Calculated results with some random noise added

| formula | space group | system | method | result |
|---|---|---|---|---|
| HfO2 | Pca21 | C on O's site next to N on O's site | approximate HSE | (0/+1) charge transition level above the VBM 3.31 eV |
| α-Al2O3 | - | Cu interstitial complexed with a Ca-for-Al substitution | approximate HSE | association energy for (Ca_Al–Cu_i)⁺¹ from Ca_Al⁻¹ + Cu_i⁺² (positive = bound) 1.24 eV |
| beta-Ga2O3 | C2/m | H interstitial complexed with a Si-for-Ga substitution | approximate HSE | association energy for (Si_Ga–H_i)⁺² from Si_Ga⁺¹ + H_i⁺¹ (positive = bound) -0.25 eV |
| bixbyite In2O3 | Ia-3 | Ga on In's site next to interstitial O | approximate HSE | (0/+1) charge transition level above the VBM 1.21 eV |